Sc2La5PS6 in Immm, No. 71
functional: ML-r2SCAN
predicted electronic band gap: 0.00 eV

interface of SrZrO3 with KTaO3, coherently strained to (001)-oriented LaInO3
functional: an ML model of a dielectric-dependent hybrid with spin–orbit coupling
remark: this method failed a lab check
hole barrier from SrZrO3 into KTaO3: -0.52 eV

CuGaCOCl4 in P-1, Cl and Ga on each other's sites, charge: 0
functional: ML-r2SCAN
formation energy of a close antisite pair: 3.81 eV

Rh2Si/SiGe(100) interface
functional: ML-r2SCAN with HSE06 band edges
remark: this method failed a lab check
n-type Schottky barrier height: 0.75 eV

MoSn8Pb7Se16(11-1) slab in Fmm2, No. 42
functional: ML-r2SCAN+rVV10
specific surface energy: 0.38 J/m2

a-Zr0.12Si0.07B0.55N0.26 (2.294 g/cc)
functional: ML-r2SCAN+rVV10
remark: a learned potential made the glass
formation energy per atom: -0.60 eV per atom

Ba4Pt2O7 in P21/c, (10-2) surface
functional: ML-r2SCAN
specific surface energy: 0.74 J/m2

arsenic in aluminum at 700 K
functional: ML-r2SCAN
Gibbs energy of GB segregation: -0.47 eV

CoPd2ZrO6 in Pmc21
functional: ML-r2SCAN+U
bulk modulus: 191 GPa

Hf2NiK2F14 in C2/m, No. 12
functional: ML-r2SCAN and HSE06
ε_s: 6.8

Li3Si2B36 in Fm-3m, No. 225
functional: ML-r2SCAN
heat of formation: -0.05 eV per atom

amorphous S74Zn18Ge8 oxide
functional: ML-r2SCAN+rVV10
remark: a learned potential made the glass
Young's modulus: 43.6 GPa

LaOCl in P4/nmm, No. 129
functional: ML-r2SCAN
remark: without LO-TO splitting
highest phonon wavenumber at q = 0 (without LO–TO splitting): 458 1/cm

KSi2Te3 in C2/m, No. 12
functional: ML-r2SCAN+rVV10
heat of formation: -0.40 eV per atom

Sr2Hf7O16 in R-3, (0001) surface, from the bulk band edges
functional: ML-HSE06
IP: 7.26 eV

amorphous aluminum lutetium oxynitride (Lu/(Al+Lu) = 0.17, N/(N+O) = 0.18)
functional: ML-r2SCAN with HSE06's shift
remark: a learned potential made the glass; this method failed a lab check
predicted Tauc bandgap E_g: 4.79 eV

Zr in P6/mmm, No. 191, Mn in dilute solid solution
functional: ML-r2SCAN
solution energy relative to the elemental solute: 0.37 eV

ZnNi2As2 in Pmc21, No. 26
functional: ML-HSE06
predicted electronic band gap: 0.00 eV

HgCdO2 in C2/m
functional: ML-r2SCAN
ε_s: 8.7

a-La0.44Si0.36Y0.2O1.68
functional: an ML model of a learned potential
mass density ρ_m: 4.90 g cm⁻³

interface of β-(InxGa1−x)2O3 (x = 0.25) with β-(AlxGa1−x)2O3 (x = 0.75), coherently strained to (001)-oriented β-Al0.25Ga1.75O3
functional: an ML model of a dielectric-dependent hybrid with spin–orbit coupling
remark: this method failed a lab check
electron barrier from β-In0.5Ga1.5O3 into β-Al1.5Ga0.5O3: 1.65 eV

ScPb5NaO12 in P21/m, No. 11
functional: ML-r2SCAN+rVV10
bulk modulus: 94 GPa

Ga8In3Sc9Ba in R3m, No. 160
functional: ML-r2SCAN
rigidity modulus: 41.2 GPa

a-Ta0.96La0.04O2.46
functional: ML-r2SCAN+rVV10
remark: a learned potential made the glass
Young's modulus: 90 GPa